Surrogate-model predictions (not calculations):

When Hg$_{12}$Te$_{2}$SeS$_{9}$ (space group R3, rhombohedral) is calculated with ML-r2SCAN, the electron band mass is 0.067 mₑ.